{"formula": "crystalline Zr3Mo/amorphous Al2O3 stack, with 4.5 interfacial O atoms per nm²", "xc": "ML-r²SCAN", "remark": "a learned potential made the glass; this method failed a lab check", "effective work function [eV]": 3.54}
{"formula": "AlTaO4", "sg": "Pnc2", "xc": "ML-r²SCAN", "shear modulus [GPa]": 103}
{"formula": "Tb4Ti3O12", "sg": "R-3", "xc": "ML-r²SCAN", "mean electron mass [m_e]": 4.5}
{"formula": "AlSb/In0.375Al0.625As heterostructure (substrate: In0.5625Al0.4375As(001))", "xc": "ML-HSE06+SOC", "remark": "this method failed a lab check", "hole barrier from the first layer into the second [eV]": 0.73}
{"formula": "Zn2AlO2N", "sg": "Cmc21", "case": "copper dopant on an aluminum site", "xc": "an ML model of the study of a defect (r²SCAN, against HSE06's band edges)", "remark": "further charges may be stable", "defect's formation energy in mid-gap, under the growth that favours it [eV]": 3.54}
{"formula": "Hf2VFeB2O11", "sg": "Pc", "xc": "ML-r²SCAN", "static permittivity": 20.3}
{"formula": "CaLu2O4", "sg": "P21/c", "case": "neutral vacancy on the lutetium sublattice, lutetium-rich environment", "xc": "ML-r²SCAN+U", "defect formation energy [eV]": 12.78}
{"formula": "In0.125Ga0.875As0.6875Sb0.3125/In0.125Al0.5Ga0.375As0.25Sb0.75 heterostructure (substrate: GaSb(001))", "xc": "ML-HSE06+SOC", "remark": "this method failed a lab check", "hole barrier from the first layer into the second [eV]": 0.16}
{"formula": "Ba10(PO4)6Se", "sg": "P-3", "case": "T = 300 K", "xc": "ML-r²SCAN", "isotopically pure lattice thermal conductivity [W/(m K)]": 0.74}
{"formula": "1L-MoSe2 with an amorphous Si2Ta2O9 overlayer", "xc": "ML-r²SCAN with hybrid band edges", "remark": "a learned potential made the glass; this method failed a lab check", "electron barrier [eV]": 0.94}
{"formula": "GdAlO3", "sg": "Pna21", "case": "Cl on O's site", "xc": "an ML model of the study of a defect (r²SCAN, against HSE06's band edges)", "remark": "further charges may be stable", "defect's formation energy in mid-gap, under the growth that favours it [eV]": 1.80}
{"formula": "Cr(110)/Si-terminated La2SiO5(010) interface", "xc": "ML-r²SCAN+rVV10", "remark": "this method failed a lab check", "work of separation [J/m²]": 1.39}
{"formula": "BaSiF6", "sg": "R-3m", "case": "Al on Si's site, in the growth that favours it most", "xc": "ML-r²SCAN with HSE06 band edges", "remark": "further charges may be stable", "formation energy with Fermi level in mid gap [eV]": -1.67}
{"formula": "Ti3ZrGa2N2", "sg": "P3m1", "case": "(10-10) face", "xc": "ML-RPBE", "adsorption energy of CO by RPBE [eV]": -1.19}
{"formula": "Ga2AsSb(001) contacted by MoB", "xc": "ML-r²SCAN with HSE06 band edges", "remark": "this method failed a lab check", "electron barrier [eV]": 0.14}
{"formula": "RbHIF7", "sg": "P-1", "case": "neutral vacancy on the rubidium sublattice, rubidium-rich environment", "xc": "ML-r²SCAN", "defect formation energy [eV]": 7.35}